Machine-learning estimates for materials that may not exist.

crystal & theory & specific interfacial energy [J/m²] \\
\hline
3C-SiC (100) with a HfC overlayer & ML-DFT (r2SCAN) & 2.60 \\